ML estimates for materials that may not exist (not calculations):

We ran ML-HSE on a-Se-Ge-Te-Si (21 at.% Ge, 21 at.% Te and 10 at.% Si, balance Se) (remark: a learned potential made the glass) and found that its estimated band gap excluding tail states is 1.90 eV.
When amorphous silicon scandium lanthanum oxide (Si0.5Sc0.33La0.17O1.75) is calculated with ML-HSE (remark: a learned potential made the glass), the estimated gap with tail states is 5.68 eV.
We ran ML-r²SCAN on amorphous silicon tantalum lanthanum aluminum oxide (Si0.6Ta0.22La0.14Al0.04O2.02) (remark: a learned potential made the glass) and found that its estimated gap with tail states is 4.06 eV.
When a-O-Ge-Se (18 at.% Ge and 6 at.% Se, balance O) is calculated with ML-HSE (remark: a learned potential made the glass), the estimated band gap excluding tail states is 4.65 eV.
When a-S-Ge-As (33 at.% Ge and 8 at.% As, balance S) is calculated with ML-r2SCAN+D3 (remark: a learned potential made the glass), the estimated band gap excluding tail states is 2.08 eV.
When a-Se-Si-Ge (14 at.% Si and 5 at.% Ge, balance Se) is calculated with ML-HSE (remark: a learned potential made the glass), the estimated band gap excluding tail states is 2.47 eV.
When a-Te-Sb-Se-Ge (27 at.% Sb, 23 at.% Se and 20 at.% Ge, balance Te) is calculated with ML-r2SCAN+D3 (remark: a learned potential made the glass), the estimated band gap excluding tail states is 1.10 eV.
We ran ML-r2SCAN+D3 on amorphous Ge11Si11As4Te74 (remark: a learned potential made the glass) and found that its estimated band gap excluding tail states is 1.02 eV.
When amorphous As35Si9Te49Se7 is calculated with ML-r2SCAN+D3 (remark: a learned potential made the glass), the estimated band gap excluding tail states is 1.16 eV.
We ran ML-HSE on a-(La0.58Al0.34Sc0.08)2O3 (remark: a learned potential made the glass) and found that its estimated gap with tail states is 5.04 eV.
We ran ML-r²SCAN on amorphous silicon strontium scandium oxide (Si0.43Sr0.42Sc0.15O1.505) (remark: a learned potential made the glass) and found that its estimated gap with tail states is 4.32 eV.
When a-S-As-Ge-Ga (28 at.% As, 27 at.% Ge and 11 at.% Ga, balance S) is calculated with ML-r2SCAN+D3 (remark: a learned potential made the glass), the estimated band gap excluding tail states is 1.56 eV.
We ran ML-HSE on a-Te-Si-Ga (22 at.% Si and 13 at.% Ga, balance Te) (remark: a learned potential made the glass) and found that its estimated band gap excluding tail states is 1.68 eV.
We ran ML-HSE on a-Se-S (45 at.% S, balance Se) (remark: a learned potential made the glass) and found that its estimated band gap excluding tail states is 2.63 eV.
We ran ML-r²SCAN on amorphous silicon aluminum tantalum oxide (Si0.55Al0.35Ta0.1O1.875) (remark: a learned potential made the glass) and found that its estimated gap with tail states is 4.05 eV.
We ran ML-HSE on a-S-Si-As (10 at.% Si and 3 at.% As, balance S) (remark: a learned potential made the glass) and found that its estimated band gap excluding tail states is 3.33 eV.